Ti$_3$NiCu$_2$O$_8$ [P4$_3$32, cubic] / ML-r2SCAN+U (remark: without LO-TO splitting) / top optical phonon: 714 cm-1
Pd(111) on Li3PO4(110) (lithiophosphate structure) / ML-r2SCAN+rVV10 with HSE06 band edges / electron barrier: 5.18 eV
U3TiSb5 [P63/mcm], U and Ti on each other's sites, charge: 0 / ML-r2SCAN+rVV10 / energy to exchange two nearby atoms: 2.10 eV
CuRhAu$_4$ [P4/mmm, tetragonal], (001) facet / ML-r2SCAN+rVV10 / work function: 5.19 eV
CaAu2RhGe [P4/nmm] / ML-r²SCAN / shear modulus: 29.3 GPa
Rh$_3$YAs [I4mm, tetragonal], (110) facet / ML-r²SCAN / surface energy: 1.61 J/m2
ErSbO$_4$ [P$\bar{1}$, triclinic] / ML-r2SCAN, quasi-harmonic to first order / mean linear thermal expansion at 300 K by r2SCAN: 5.6 10⁻⁶/K
W$_3$Sc–SiO$_2$ interface / ML-r²SCAN (remark: a learned potential made the glass) / unrelaxed work of separation: 2.86 J/m²